## melt-quenched amorphous 79.5BaO-20.5In2O3 (mol%)
ML-r2SCAN+rVV10 results
remark: a learned potential made the glass
energy of formation: -2.48 eV/atom

## Ba2MgPd3In4 (space group #193)
ML-r2SCAN results
E_form: -0.59 eV/atom

## CdH2OBr2 (space group Cmc21)
ML-r2SCAN+rVV10 results
estimated bandgap energy: 3.10 eV

## melt-quenched amorphous 17.6Ga2O3-32.9GeO2-28.2WO3-21.2ZnO (mol%)
ML-r2SCAN+rVV10 results
remark: a learned potential made the glass
elastic modulus (E): 57 GPa

## InAsP (37.5% P)/AlSb heterojunction, (110) orientation, at the in-plane lattice constant of InP
ML-HSE06 + spin-orbit coupling results
remark: this method failed a lab check
conduction band discontinuity ΔEc (positive if higher in AlSb): 0.68 eV

## BiOBr monolayer supported on Ir(111)
ML-r2SCAN+rVV10 results
work per unit area to rigidly separate the interface: 0.44 J m-2

## Sb (space group #166), dilute solid solution of titanium
ML-r2SCAN+rVV10 results
solution enthalpy referenced to the pure solute element: 0.70 eV

## InGa3HgSb4S (space group #160), point defect Sb_S, growth conditions giving the lowest defect formation energy
ML-r2SCAN+rVV10 with HSE06 band edges results
remark: further charges may be stable
energy of defect formation with the Fermi level at the gap centre: 0.45 eV